Estimated by a model fitted to DFT

| Formula | Space group | System | Method | Result |
|---|---|---|---|---|
| 4H-silicon carbide | - | defect pair of a vanadium-on-Si substitution and a Bi-on-Si substitution | ML-HSE | association energy (> 0 is attractive) for neutral pair from neutral constituents 1.3 eV |
| wurtzite AlN | P63mc | Si on Al's site next to interstitial Cl | ML-predicted HSE | association energy (> 0 is attractive) for neutral pair from neutral constituents 3.15 eV |
| ferroelectric orthorhombic hafnia | - | nearest-neighbor Na_i–Y_Hf pair | ML-estimated HSE | association energy (> 0 is attractive) for Y_Hf[0] + Na_i[1+] -> (Y_Hf–Na_i)[1+] 0.11 eV |
| C (carbon) | #227 | nearest-neighbor Na_C–Be_C pair | ML-predicted HSE | association energy (> 0 is attractive) for neutral pair from neutral constituents 6.4 eV |
| HfSiO4 | I41/amd | Zn on Hf's site next to a vacancy of O | surrogate HSE | association energy (> 0 is attractive) for Zn_Hf[0] + V_O[2+] -> (Zn_Hf–V_O)[2+] 1.26 eV |
| rutile SnO2 | P42/mnm | C on O's site next to Zn on Sn's site | surrogate HSE | association energy (> 0 is attractive) for C_O[6+] + Zn_Sn[2-] -> (C_O–Zn_Sn)[4+] 5.39 eV |
| 2H-molybdenum disulphide | #194 | nearest-neighbor V_Mo–Si_S pair | surrogate HSE | association energy (> 0 is attractive) for Si_S[1-] + V_Mo[1-] -> (Si_S–V_Mo)[2-] 2.09 eV |
| anatase titanium dioxide | - | nearest-neighbor H_i–B_Ti pair | ML-estimated HSE | association energy (> 0 is attractive) for Fermi level at the host's own trapped hole's level 0.44 eV |
| wurtzite GaN | P63mc | Mo on Ga's site next to interstitial N | ML-predicted HSE | association energy (> 0 is attractive) for Mo_Ga[0] + N_i[1-] -> (Mo_Ga–N_i)[1-] 1.51 eV |
| sinoite (disilicon dinitride oxide) | - | nearest-neighbor Zr_Si–Re_Si pair | ML-estimated HSE | association energy (> 0 is attractive) for neutral pair from neutral constituents 0.41 eV |
| A-lanthana | - | nearest-neighbor Zn_La–Hf_La pair | ML-estimated HSE | association energy (> 0 is attractive) for Hf_La[1+] + Zn_La[1+] -> (Hf_La–Zn_La)[2+] 0.38 eV |
| α-quartz silica | #154 | nearest-neighbor Se_O–Se_O pair | ML-predicted HSE | association energy (> 0 is attractive) for Se_O[0] + Se_O[0] -> (Se_O–Se_O)[0] 0.14 eV |
| rock-salt magnesium oxide | - | nearest-neighbor K_i–B_Mg pair | surrogate HSE | association energy (> 0 is attractive) for neutral pair from neutral constituents 1.78 eV |
| bixbyite In2O3 | Ia-3 | Lu on In's site next to Mg on In's site | ML-predicted HSE | association energy (> 0 is attractive) for Fermi level in the middle of the gap 0.02 eV |
| monoclinic gallium(III) oxide | - | nearest-neighbor Ni_i–As_O pair | surrogate HSE | association energy (> 0 is attractive) for neutral pair from neutral constituents 1.58 eV |
| ordered Hf0.5Zr0.5O2 | #7 | nearest-neighbor N_O–C_Hf pair, an ordered alloy | estimated HSE | association energy (> 0 is attractive) for C_Hf[4-] + N_O[1-] -> (C_Hf–N_O)[5-] -0.14 eV |
| bromellite (beryllium oxide) | - | nearest-neighbor V_Be–As_Be pair | surrogate HSE | association energy (> 0 is attractive) for As_Be[1-] + V_Be[2-] -> (As_Be–V_Be)[3-] -0.66 eV |
| diamond-cubic germanium | #227 | nearest-neighbor Te_Ge–C_Ge pair | surrogate HSE | association energy (> 0 is attractive) for neutral pair from neutral constituents 0.42 eV |
| zinc-blende ZnSe | - | nearest-neighbor Zr_Zn–Sn_Zn pair | ML-predicted HSE | association energy (> 0 is attractive) for Fermi level at the conduction band minimum 0.37 eV |
| diamond cubic silicon | #227 | defect pair of vanadium at an interstitial site and a substitutional Mn dopant | ML-estimated HSE | association energy (> 0 is attractive) for Mn_Si[0] + vanadium_i[1+] -> (Mn_Si–vanadium_i)[1+] 1.11 eV |
| α-Al2O3 | R-3c | vacancy of Al next to a vacancy of Al | ML-estimated HSE | association energy (> 0 is attractive) for V_Al[1+] + V_Al[1+] -> (V_Al–V_Al)[2+] 0.97 eV |
| InGaZnO4 | P2/m | As on In's site next to a vacancy of In, an ordered alloy | ML-estimated HSE | association energy (> 0 is attractive) for neutral pair from neutral constituents 4.29 eV |
| beta-silicon nitride | - | nearest-neighbor Si_N–Li_Si pair | ML-estimated HSE | association energy (> 0 is attractive) for Li_Si[1+] + Si_N[2+] -> (Li_Si–Si_N)[3+] 8.53 eV |
| zinc-blende InP | F-43m | Sb on In's site next to Se on P's site | ML-predicted HSE | association energy (> 0 is attractive) for Sb_In[1+] + Se_P[1+] -> (Sb_In–Se_P)[2+] -0.37 eV |
| cubic BAs | F-43m | Fe on B's site next to a vacancy of B | ML-estimated HSE | association energy (> 0 is attractive) for neutral pair from neutral constituents 1.82 eV |
| alpha-quartz GeO2 | P3121 | W on Ge's site next to interstitial C | estimated HSE | association energy (> 0 is attractive) for W_Ge[0] + C_i[1+] -> (W_Ge–C_i)[1+] 1.39 eV |
| α-SnO | P4/nmm | As on Sn's site next to interstitial Cl | ML-estimated HSE | association energy (> 0 is attractive) for Fermi level in the middle of the gap 0.55 eV |
| 2H-tungsten diselenide | - | nearest-neighbor Cl_Se–Be_W pair | estimated HSE | association energy (> 0 is attractive) for Be_W[3-] + Cl_Se[1+] -> (Be_W–Cl_Se)[2-] 2.01 eV |
| monoclinic zirconium dioxide | #14 | nearest-neighbor Li_i–W_Zr pair | ML-estimated HSE | association energy (> 0 is attractive) for W_Zr[0] + Li_i[1+] -> (W_Zr–Li_i)[1+] 0.18 eV |
| zircon (ZrSiO4) | - | nearest-neighbor Na_Zr–N_O pair | surrogate HSE | association energy (> 0 is attractive) for N_O[5+] + Na_Zr[1-] -> (N_O–Na_Zr)[4+] 4.36 eV |
| zinc-blende GaP | F-43m | Hf on Ga's site next to In on Ga's site | estimated HSE | association energy (> 0 is attractive) for Fermi level at the valence band maximum 0.03 eV |
| zinc-blende gallium arsenide | #216 | nearest-neighbor F_As–C_As pair | surrogate HSE | association energy (> 0 is attractive) for C_As[1-] + F_As[1+] -> (C_As–F_As)[0] 0.43 eV |